Estimated by a model fitted to DFT

formula, system, functional, charge-neutral pair binding energy [eV]
baddeleyite-type HfO2, Cu on Hf's site next to W on Hf's site, ML-predicted HSE06, 4.7